A fitted model's guesses for known or invented materials (not first-principles results)

Q: What does ML-DFT-r2SCAN give for a-Si26Ta5.3Y2O63.3N3.3 (remark: a learned potential made the glass)?
A: The formation energy is -2.84 eV/atom.

Task: estimate the ML-GW (G₀W₀@r2SCAN) result for triclinic B$_7$N$_7$S$_8$W$_4$ in P1, no. 1.
Answer: estimated band gap 2.14 eV

Q: What does ML-DFT-r2SCAN give for the V$_{S}^{×}$ defect in orthorhombic CrLi$_2$S$_4$ in Pnma, no. 62 (S-rich)?
A: The formation energy is 1.12 eV.

Q: What does ML-DFT-r2SCAN give for a neutral Re vacancy in MoReOsC in P3m1 (Re-rich)?
A: The formation energy is 2.89 eV.

Q: What does ML-DFT-r2SCAN give for orthorhombic Cu$_6$Ga$_6$Mg$_6$Zn$_5$ in C222, no. 21 (remark: without LO-TO splitting)?
A: The highest zone-center phonon is 274 cm⁻¹.

Q: What does ML-DFT-r2SCAN give for ScTiSi4 in C2/m?
A: The estimated band gap is 0.00 eV.

Q: What does ML-r2SCAN+rVV10 give for glassy W$_{0.45}$S$_{0.22}$Te$_{0.21}$Se$_{0.12}$ (remark: a learned potential made the glass)?
A: The formation energy is -0.16 eV/atom.

Task: estimate the ML-r2SCAN+rVV10 result for the 1L-GaTe/PtTe$_2$ interface.
Answer: unrelaxed work of separation 0.24 J/m²

Q: What does ML-r2SCAN+rVV10 with HSE06 band edges give for the P6$_3$mc AlN(10$\bar{1}$0)/Ia$\bar{3}$ Sc$_2$O$_3$(110) heterointerface?
A: The valence offset (film less substrate) is 1.30 eV.

Task: estimate the ML-DFT-r2SCAN result for glassy silicon lanthanum aluminum oxynitride (Si$_{0.71}$La$_{0.22}$Al$_{0.07}$O$_{0.908}$N$_{0.631}$) (remark: a learned potential made the glass).
Answer: static dielectric constant 11.1

Task: estimate the ML-DFT-r2SCAN result for hexagonal Cs$_6$GaK$_3$Sb$_4$ in P6$_3$/mmc, no. 194.
Answer: mean lattice thermal conductivity with one isotope of each element at 300 K by the Boltzmann equation in r2SCAN 0.39 W/(m K)

Q: What does ML-r2SCAN with HSE06's shift give for amorphous Ge61Mo39 oxynitride with 23% N (remark: a learned potential made the glass; this method failed a lab check)?
A: The estimated Tauc gap is 3.46 eV.